crystal; functional; remark; Young's modulus [GPa]
a-Fe–Co–B (55 at.% Fe, 32 at.% Co and 13 at.% B); ML-DFT-r2SCAN; "a learned potential made the glass; the modulus is about 15% above a fully relaxed glass's"; 164
amorphous P51N9Si37H3 at 2.965 g/cm³; ML-r2SCAN+rVV10; a learned potential made the glass; 146
a-Fe–Nb–Ta–Si (51 at.% Fe, 22 at.% Nb, 16 at.% Ta and 11 at.% Si); ML-DFT-r2SCAN; "a learned potential made the glass; the modulus is about 15% above a fully relaxed glass's"; 148
non-crystalline Ga–Te–Se (9 at.% Ga, 6 at.% Te and 85 at.% Se); ML-r2SCAN+rVV10; a learned potential made the glass; 14.8
non-crystalline silicon boron oxynitride (Si0.78B0.22O1.087N0.535); ML-r2SCAN+rVV10; a learned potential made the glass; 102
non-crystalline Si0.53Al0.34Zr0.13Ox; ML-r2SCAN+rVV10; a learned potential made the glass; 86
non-crystalline Si0.32B0.29Al0.24Ti0.15Ox; ML-r2SCAN+rVV10; a learned potential made the glass; 64
amorphous Zr73Sr27 oxide; ML-r2SCAN+rVV10; a learned potential made the glass; 106
non-crystalline silicon aluminum yttrium oxynitride (Si0.62Al0.29Y0.09O1.272N0.359); ML-r2SCAN+rVV10; a learned potential made the glass; 120
non-crystalline BCNH (atomic ratio B:C:N:H = 69:8:9:14, ρ = 2.339 g/cm³); ML-r2SCAN+rVV10; a learned potential made the glass; 321
non-crystalline Nb–P–Te–Se (22 at.% Nb, 27 at.% P, 34 at.% Te and 17 at.% Se); ML-r2SCAN+rVV10; a learned potential made the glass; 31.9
non-crystalline Fe–C–N (46 at.% Fe, 19 at.% C and 35 at.% N); ML-DFT-r2SCAN; "a learned potential made the glass; the modulus is about 15% above a fully relaxed glass's"; 123
amorphous Ti57Ta43 oxide; ML-r2SCAN+rVV10; a learned potential made the glass; 104
amorphous Ta49Nb42Bi9 oxide; ML-r2SCAN+rVV10; a learned potential made the glass; 74
non-crystalline Hf0.56Sr0.36Nb0.08Ox; ML-r2SCAN+rVV10; a learned potential made the glass; 94
a-Mo–W (58 at.% Mo and 42 at.% W); ML-DFT-r2SCAN; "a learned potential made the glass; the modulus is about 15% above a fully relaxed glass's"; 195
non-crystalline Nb–N–H (44 at.% Nb, 15 at.% N and 41 at.% H, ρ = 2.455 g/cm³); ML-r2SCAN+rVV10; a learned potential made the glass; 216
non-crystalline silicon-nitrogen (74 at.% Si and 26 at.% N, ρ = 2.384 g/cm³); ML-r2SCAN+rVV10; a learned potential made the glass; 136
non-crystalline Hf–Sb–Te–Se (43 at.% Hf, 24 at.% Sb, 20 at.% Te and 13 at.% Se); ML-r2SCAN+rVV10; a learned potential made the glass; 57
non-crystalline HfAlLuOx (Hf:Al:Lu = 80:15:5); ML-r2SCAN+rVV10; a learned potential made the glass; 151
amorphous As20Se51Nb22S7; ML-r2SCAN+rVV10; a learned potential made the glass; 28.2
non-crystalline As–Sb–Se (28 at.% As, 30 at.% Sb and 42 at.% Se); ML-r2SCAN+rVV10; a learned potential made the glass; 20.8
non-crystalline Zn–Sn–Ge–Sb (25 at.% Zn, 6 at.% Sn, 9 at.% Ge and 60 at.% Sb); ML-r2SCAN+rVV10; a learned potential made the glass; 42.9
non-crystalline CH (atomic ratio C:H = 87:13, ρ = 2.340 g/cm³); ML-r2SCAN+rVV10; a learned potential made the glass; 304
non-crystalline Cr–Si–H (60 at.% Cr, 35 at.% Si and 5 at.% H, ρ = 2.629 g/cm³); ML-r2SCAN+rVV10; a learned potential made the glass; 197
amorphous Zn87Mg13 oxide; ML-r2SCAN+rVV10; a learned potential made the glass; 90
non-crystalline Si–N–O–H (43 at.% Si, 35 at.% N, 11 at.% O and 11 at.% H, ρ = 2.185 g/cm³); ML-r2SCAN+rVV10; a learned potential made the glass; 109
amorphous Al35Mg30Hf24Si11 oxide; ML-r2SCAN+rVV10; a learned potential made the glass; 132
amorphous La52Si48 oxide; ML-r2SCAN+rVV10; a learned potential made the glass; 77
amorphous Hf40Sb9Se31Te20; ML-r2SCAN+rVV10; a learned potential made the glass; 53
non-crystalline In–Ge–Te (16 at.% In, 5 at.% Ge and 79 at.% Te); ML-r2SCAN+rVV10; a learned potential made the glass; 21.7
non-crystalline Si0.73Na0.27Ox; ML-r2SCAN+rVV10; a learned potential made the glass; 55